Estimates, from a fitted model

For each compound: ML-estimated c lattice parameter [Å]; ML-estimated bulk modulus [GPa]; ML-estimated formation enthalpy [eV/atom]; ML-estimated shear modulus G [GPa]; ML-estimated atomic volume Ω [Å³]
R-3c LaFe$_{0.7}$Mn$_{0.3}$O$_{3}$ 15.79 148 -2.89 69 12.08
P4/mnc NiH$_{6}$N$_{2}$Cl$_{2}$ 7.63 26.2 -0.60 14.6 10.76
P4/nmm SmNiSb$_{2}$ 9.21 84 -0.80 38.6 22.4
P4/nmm GdPRu 6.52 127 -1.17 63 18.28
P6$_{3}$mc SrYbRu$_{2}$Ga$_{2}$O$_{2}$N$_{5}$ 11.00 135 -1.00 61 13.01
P4/nmm CaSbMn2Se5 18.35 44.0 -0.92 21.7 24.2
P4/nmm LaBi$_{2}$ 9.21 53 -0.81 21.9 32.0
I-4 BeZnSn$_{2}$Sb$_{4}$ 12.33 53 -0.06 27.4 29.1
P4mm Zn$_{0.5}$Fe$_{0.5}$Ti$_{0.56}$Co$_{0.44}$O$_{3}$ 9.46 162 -2.17 66 10.60
P4$_{2}$/mnm Zr$_{2.77}$Ge$_{2}$Sn$_{0.23}$ 4.990 127 -0.92 81 19.19
P-3m1 YbIn$_{2}$ 6.87 51 -0.50 29.3 26.4
europium tribromide (EuBr$_{3}$) (P6$_{3}$/m) 6.88 25.2 -2.04 11.3 29.6
P63/mmc GaNiS 9.64 82 -0.62 42.9 15.21
I4/mmm CeNi$_{2}$P$_{2}$ 8.95 109 -1.05 72 14.93
P6$_{3}$/mmc ScRh$_{2}$ 6.98 181 -0.67 69 16.00
P-3m1 Y(AlAg)$_{2}$ 7.76 90 -0.38 41.3 19.51
R-3m NdNiGa4Ge2 22.27 88 -0.49 44.2 18.51
P63/mmc LaAgSn 8.32 61 -0.64 34.3 26.4
R-3 In$_{3}$ScO$_{6}$ 12.47 180 -2.42 71 12.62
I4/mcm Ce$_{3}$In$_{4}$As 8.21 64 -0.79 31.5 27.0
P4/mmm MnPd$_{0.66}$Ca$_{4.34}$P 10.49 38.6 -0.59 20.0 27.9
R-3m Y$_{2}$TeH$_{4}$ 17.08 73 -0.96 51 14.22
P4$_{2}$/mnm Cs$_{4}$K$_{2}$BaSi$_{2}$O$_{8}$ 9.19 42.0 -2.53 17.0 20.3
R-3m Cr$_{3}$Sb$_{2}$Se$_{2}$ 14.76 62 -0.39 36.9 20.4
P4/nmm EuZn$_{0.95}$Fe$_{0.05}$AsF 10.17 60 -2.02 31.6 19.03
R-3c Rb$_{2}$HgC$_{4}$B$_{4}$ 10.08 69 -0.10 51 14.51
P6$_{3}$/m K$_{3}$PrO$_{3}$ 8.11 44.8 -2.24 18.1 20.7
P-62m NdMgZn 4.656 48.5 -0.31 21.1 24.1
P4/nmm EuNiPO 9.69 84 -1.83 45.4 15.91
P4/mmm Pt1.679Ir0.012Fe1.32Ni0.962Cu0.027 4.427 213 -0.21 81 13.25
P6$_{3}$/mmc Re$_{0.73}$Os$_{0.27}$ 5.75 380 -0.12 210 14.43
P3c1 Mn$_{2}$Ta$_{2}$Ba$_{2}$O$_{9}$ 9.48 125 -2.99 61 13.74